Estimated by a model fitted to DFT

* zinc-blende ZnSe, Y_i migration, charge state +1: surrogate r²SCAN migration barrier 1.17 eV
* diamond-cubic silicon, interstitial vanadium diffusion, charge state -1: ML-estimated r²SCAN migration barrier 1.35 eV
* bixbyite yttria, Mg_i migration, charge state 0: ML-predicted r²SCAN migration barrier 1.03 eV
* rock-salt titanium monocarbide, carbon-vacancy-assisted migration of carbon-site fluorine: ML-r²SCAN migration barrier 3.2 eV
* rutile stannic oxide, Cr_i migration, charge state +6: ML-r²SCAN migration barrier 1.15 eV
* zinc-blende gallium(III) arsenide, F_i migration, charge state +1: ML-estimated r²SCAN migration barrier 1.34 eV
* polar orthorhombic hafnia, N_i migration, charge state +1: estimated HSE06 migration barrier 1.47 eV
* zinc-blende ZnTe, tellurium-vacancy-assisted migration of tellurium-site carbon, charge state +2: ML-r²SCAN migration barrier 1.58 eV
* tetragonal zirconium dioxide, Mn_i migration, charge state +2: ML-estimated r²SCAN migration barrier 2.17 eV
* wurtzite beryllia, Nb_i migration, charge state +2: surrogate r²SCAN migration barrier 1.81 eV
* BAs in F-43m, Ti migration by the vacancy mechanism, zinc-blende, on B's site, paired with a vacancy of B, charge -2: ML-estimated r²SCAN migration barrier 3.78 eV
* CdTe in F-43m, Ge migration by the vacancy mechanism, zinc-blende, on Cd's site, paired with a vacancy of Cd, charge 0: ML-HSE06 migration barrier 1.88 eV
* zinc-blende gallium(III) phosphide, Na_i migration, charge state +1: ML-predicted r²SCAN migration barrier 1.02 eV
* hexagonal lanthana, lanthanum-vacancy-assisted migration of lanthanum-site copper, charge state -5: ML-predicted HSE06 migration barrier 1.22 eV
* ordered zinc-blende Si0.5Ge0.5, Cu_i migration, charge state -1: surrogate HSE06 migration barrier 0.69 eV
* wurtzite zinc(II) oxide, Mo_i migration, charge state +3: ML-r²SCAN migration barrier 1.24 eV
* θ-aluminum oxide, Se_i migration, charge state -2: ML-estimated HSE06 migration barrier 1.41 eV
* hexagonal boron nitride, Cr_i migration, charge state +3: ML-r²SCAN migration barrier 0.97 eV
* Y3Al5O12 in Ia-3d, vanadium migration by the interstitial mechanism, garnet, charge +2: ML-predicted r²SCAN migration barrier 1.22 eV
* SnO in P4/nmm, C migration by the vacancy mechanism, tetragonal, on O's site, paired with a vacancy of O, charge -2: ML-predicted r²SCAN migration barrier 2.03 eV
* 3C-silicon carbide, silicon-vacancy-assisted migration of silicon-site calcium, charge state -2: surrogate r²SCAN migration barrier 4.14 eV
* fluorite-type cobalt disilicide, cobalt-vacancy-assisted migration of cobalt-site chlorine: estimated r²SCAN migration barrier 3.01 eV
* cuprite copper(I) oxide, W_i migration, charge state +4: estimated r²SCAN migration barrier 1.17 eV
* diamond-cubic carbon, carbon-vacancy-assisted migration of carbon-site chlorine, charge state +1: estimated r²SCAN migration barrier 6.95 eV
* In2O3 in Ia-3, Ag migration by the vacancy mechanism, bixbyite, on In's site, paired with a vacancy of In, charge -4: estimated r²SCAN migration barrier 2.01 eV
* zinc-blende gallium antimonide, Ti_i migration, charge state 0: surrogate r²SCAN migration barrier 1.15 eV
* rhombohedral LAO, Mn_i migration, charge state 0: ML-predicted r²SCAN migration barrier 1.46 eV
* bulk 2H-tungsten diselenide, S_i migration, charge state 0: estimated r²SCAN migration barrier 1.04 eV
* β-silicon nitride, Ta_i migration, charge state 0: surrogate r²SCAN migration barrier 1 eV
* rhombohedral lithium tantalate, As_i migration, charge state -1: ML-predicted r²SCAN migration barrier 0.72 eV
* rutile titania, Br_i migration, charge state +3: ML-HSE06 migration barrier 1.25 eV
* rock-salt zirconium mononitride, zirconium-vacancy-assisted migration of zirconium-site sulfur: surrogate r²SCAN migration barrier 3.16 eV